Learned estimates of DFT results (not first-principles results).

[ML-r2SCAN] hexagonal Ba1 La2 Ru6 (P6/mmm, no. 191): ρ(300 K) = 71 μΩ·cm